| formula | space group | theory | result |
|---|---|---|---|
| CoTe6O13 | P-1 | ML-r2SCAN+U | ΔH<sub>f</sub> -1.18 eV per atom |
| monoclinic H<sub>7</sub>C<sub>7</sub>N<sub>2</sub>ClO<sub>3</sub> | Cm | ML-r2SCAN+rVV10 | m<sub>h</sub>* 6.4 m_e |
| orthorhombic Ti<sub>3</sub>AsBi | Cccm | ML-r²SCAN | shear modulus G 51 GPa |
| Y in Cu at 650 K | - | ML-r²SCAN | ΔG<sub>seg</sub> (bulk → GB) -1.43 eV |